Surrogate-model predictions

Within ML-HSE06, interstitial O next to a Cd atom occupying a Hf lattice site in monoclinic HfO2 in P21/c, #14 (remark: shallow levels aren't counted) is found to have a (0/-) CTL below the CBM of 4.11 eV. Within surrogate HSE06, a Li interstitial next to a Fe atom occupying a La lattice site in hexagonal La2O3 (remark: shallow levels aren't counted) is found to have a (2+/+) CTL below the CBM of 4.48 eV. Re on Ga's site next to interstitial C in wurtzite GaN in P63mc was studied in estimated HSE06 (remark: shallow levels aren't counted), where its (+/0) CTL below the CBM equals 1.06 eV. Within ML-estimated HSE06, Zn on Si's site next to interstitial N in α-quartz SiO2 in P3221 (remark: shallow levels aren't counted) is found to have a (2+/+) CTL below the CBM of 7.32 eV.